Machine-learning estimates, not calculations

With estimated HSE06, we obtain for zinc replacing an aluminum atom beside silver on the aluminum site in wurtzite AlN a binding energy with pair and constituents neutral of 0.33 eV.
Calculations on Sc on Si's site next to Se on Si's site in 4H-SiC with surrogate HSE06 yield a neutral complex dissociation energy of 2.42 eV.